Neural-network predictions for real and hypothetical materials (not simulated directly).

BaHfV2O8 in P-3m1, #164 by ML-DFT-HSE06 -> real part of the refractive index 1.85
RbHg(NO3)Cl2 in P63/mmc by ML-DFT-HSE06 -> real part of the refractive index 1.606
FeTi4Sn3O16 in C2/m by ML-r²SCAN+U and PBEsol+U -> real part of the refractive index 2.82
K6SnTe4 in Cmc21, #36 by ML-r²SCAN+rVV10 and HSE06 -> real part of the refractive index 2.14
KNaHfO3 in Pna21, #33 by ML-DFT-HSE06 -> real part of the refractive index 1.69
AgSbS2 (silver antimony sulfide) in Fdd2, #43 by ML-r²SCAN and r²SCAN+rVV10 -> real part of the refractive index 3.59
BaSc4AgF15 in P-31c, #163 by ML-r²SCAN0, of the electrons alone, at long wavelengths -> real part of the refractive index 1.509
Nb3Cu9S4O8 in P-43m by ML-DFT-HSE06 -> real part of the refractive index 2.35
Mn2CrGa2F14 in P-1 by ML-r²SCAN+U and HSE06 -> real part of the refractive index 1.476
BiRuTe in P21/c by ML-r²SCAN, of the electrons alone, at long wavelengths -> real part of the refractive index 5.00
Nd8Mg4SiGe3O24 in P21/c, #14 by ML-DFT-HSE06 -> real part of the refractive index 1.95
Cs2ZnI4 (cesium tetraiodozincate) in Pnma, #62 by ML-DFT-HSE06 -> real part of the refractive index 1.81
KClF4 (potassium tetrafluorochlorate) in I4/mcm, #140 by ML-DFT-r2SCAN -> real part of the refractive index 1.494
BaBi2(P2O7)2 in P-1 by ML-r²SCAN+U and HSE06 -> real part of the refractive index 1.75
SrCu2SiS4 in I-42m by ML-DFT-r2SCAN -> real part of the refractive index 2.50
BaSrMgMoO6 in F-43m, #216 by ML-DFT-r2SCAN -> real part of the refractive index 2.11
KFeF4 (potassium tetrafluoroferrate(III)) in Cmcm, #63 by ML-r²SCAN+U and HSE06 -> real part of the refractive index 1.485
NaCa2LaTiO6 in P63/mmc, #194 by ML-DFT-r2SCAN -> real part of the refractive index 1.93
SrZn2Ga2P6 in P1, #1 by ML-DFT-r2SCAN -> real part of the refractive index 3.26
Gd7YO12 in I212121, #24 by ML-DFT-HSE06 -> real part of the refractive index 1.93
C7H10N2O6 in C2/c, #15 by ML-DFT-r2SCAN -> real part of the refractive index 1.606
SrAlFe3O7 in Cmme, #67 by ML-DFT-HSE06 -> real part of the refractive index 2.00
Na3PO4 in I-42m by ML-r²SCAN, of the electrons alone, at long wavelengths -> real part of the refractive index 1.482
K2O in C2 by ML-DFT-HSE06 -> real part of the refractive index 1.642
K6OCl4 in R-3c, #167 by ML-DFT-HSE06 -> real part of the refractive index 1.519
BaSrCl2F2 in P4mm by ML-DFT-HSE06 -> real part of the refractive index 1.647
Sr2ZnSb2 in Cmc21, #36 by ML-r²SCAN and r²SCAN+rVV10 -> real part of the refractive index 3.22
V4Zn3Si4Pd6Se11S9 in P-1, #2 by ML-r²SCAN, of the electrons alone, at long wavelengths -> real part of the refractive index 2.97
RbOH·H2O in Cmc21, #36 by ML-DFT-r2SCAN -> real part of the refractive index 1.513
PtSe2 (platinum diselenide) in R-3m, #166 by ML-HSE06+D3, of the electrons alone, at long wavelengths -> real part of the refractive index 3.70
In3BN4 in Cm, #8 by ML-DFT-r2SCAN -> real part of the refractive index 2.70
NaZn2AlTe4 in I-42m, #121 by ML-r²SCANh, of the electrons alone, at long wavelengths -> real part of the refractive index 2.50